Estimated by a model fitted to DFT

Task: estimate the ML-predicted r²SCAN+rVV10 result for a film of cubic BAs(110) on A-type Nd2O3(0001).
Answer: work of separation per unit area 1.18 J m-2

Task: estimate the ML-predicted r²SCAN+rVV10 result for Im-3m Fe(100) on Pnnm CrB4(101).
Answer: work of separation per unit area 4.23 J m-2

Q: What does ML-predicted r²SCAN+rVV10 give for a film of η′-Cu6Sn5(100) on cubic ScPt(110)?
A: The work of separation per unit area is 2.08 J m-2.

Task: estimate the ML-predicted r²SCAN+rVV10 result for P4/mcc NbTe4(111) on P-3m1 TiSe2(0001).
Answer: work of separation per unit area 0.25 J m-2

Q: What does ML-predicted r²SCAN+rVV10 give for P63/mcm Zr5Ge3(10-10) on Fd-3m SrPd2(110)?
A: The work of separation per unit area is 3.47 J m-2.

Q: What does ML-predicted r²SCAN+rVV10 give for a film of monoclinic TaSb2(001) on fcc Pt(100)?
A: The work of separation per unit area is 4.58 J m-2.

Q: What does ML-predicted r²SCAN+rVV10 give for a film of tetragonal Ba2ZrO4(001) on tetragonal SnO2(100)?
A: The work of separation per unit area is 0.71 J m-2.

Task: estimate the ML-predicted r²SCAN+rVV10 result for Pm-3m VIr3(110) on P-6m2 NbN(10-10).
Answer: work of separation per unit area 3.26 J m-2

Q: What does ML-predicted r²SCAN+rVV10 give for Fm-3m SrF2(111) on Fm-3m Rb2SnCl6(111)?
A: The work of separation per unit area is 0.32 J m-2.

Q: What does ML-predicted r²SCAN+rVV10 give for a film of hcp Er(0001) on trigonal TiS2(0001) (remark: this method failed a lab check: work of separation)?
A: The work of separation per unit area is 3.55 J m-2.

Q: What does ML-predicted r²SCAN+rVV10 give for Pm-3m NbRh3(110) on Ccce AuSn4(010)?
A: The work of separation per unit area is 3.37 J m-2.

Task: estimate the ML-predicted r²SCAN+rVV10 result for P63/mmc PtSb(10-10) on F-43m ZnSe(110) (remark: this method failed a lab check: work of separation).
Answer: work of separation per unit area 0.6 J m-2

Task: estimate the ML-predicted r²SCAN+rVV10 result for CuZn(110) on TiN(110) (rock salt structure) (remark: this method has passed no lab check, and failed one on pairs that react).
Answer: interface separation energy 2.82 J m-2

Task: estimate the ML-predicted r²SCAN+rVV10 result for Fm-3m Ni(111) on P63/mmc NiSb(10-10).
Answer: work of separation per unit area 2.35 J m-2

Task: estimate the ML-predicted r²SCAN+rVV10 result for a film of tetragonal MgSiAs2(110) on tetragonal AgInS2(110).
Answer: work of separation per unit area 0.84 J m-2

Task: estimate the ML-predicted r²SCAN+rVV10 result for Cr(110) deposited on B-terminated HfB2(0001) (remark: this method has passed no lab check, and failed one on pairs that react).
Answer: interface separation energy 5.57 J m-2